Machine-learning estimates, not calculations

compound & functional & remark & work of separation W_sep [J/m2] \\
\hline
Mo5Ge3 (110) on top of HoN (100) & ML-r2SCAN+rVV10 & this method failed a lab check: work of separation & 2.52 \\
ScGe (010) on top of LaMg3 (110) & ML-r2SCAN+rVV10 & - & 1.54 \\
ZrTe (10-10) on top of HoS (100) & ML-r2SCAN+rVV10 & - & 1 \\
NbC (100) on top of SrSn (001) & ML-r2SCAN+rVV10 & - & 1.05 \\
HfC (100) on top of LaZn5 (10-10) & ML-r2SCAN+rVV10 & - & 2.19 \\
hexagonal CdSe (10-10) on top of Li3P (0001) & ML-r2SCAN+rVV10 & - & 0.96 \\
Zn (0001) on top of La4Ti3O12 (0001) & ML-r2SCAN+rVV10 & this method failed a lab check: work of separation & 0.71 \\
V3Sn (111) on top of CsICl2 (01-12) & ML-r2SCAN+rVV10 & this method failed a lab check: work of separation & 2.45 \\